Estimates, from a fitted model

ML-estimated highest phonon frequency [cm⁻¹]:
Cr2Cd3S4 (Ibam, orthorhombic) = 350
PbZr0.51Ti0.49O3 = 750
TiMnMo2O8 = 880
In8Ta5 = 210
RbPSeO6 = 1200
Ti0.97Ru0.03O2 = 820
AlOF (aluminum oxyfluoride) = 790
ZnSiSb2 = 350
Co0.02Ca2.98AgNiO6 = 630
Sr2Bi2Te2O11 = 660
O12P3Rb3Sc2 = 1100
Ca2Ge6IN5 = 720
Cs3NaNd2S5 = 310
Te2PdBr = 200
Fe2MoO6 = 850
Ba3Fe0.95Al0.05Nb2O9 (C2/m) = 780
CuAs2F12 = 820
Li2GeSO6 = 1100
CaWS4 = 480
PtTe1.67Se0.33 = 190
BaNi2I4 = 200
Ca5Ge2As6 = 290
Li2PdC2 = 2000
TiFeBi0.8Nd0.2CaO6 = 740
PdH18C10O10N4 = 3400
Dy2Al5Ir3 = 400
RbCSeO = 1800
Sr2AgIO6 = 700
Zn0.02Be0.98O = 930
ErAl2C4 = 1200
Yb2AgSi3 = 380
Pd5GaSi = 330